Machine-learning estimates, not calculations

crystal; symmetry; system; functional; binding energy of the complex (energy cost of separating the pair) for neutral pair from neutral constituents [eV]
zinc-blende ZnS; F-43m; Lu on Zn's site next to Re on Zn's site; ML-hybrid DFT (HSE06); 0.96
tungstenite (WS₂); P6₃/mmc; Al_W–Hᵢ complex; estimated hybrid DFT (HSE06); 1.99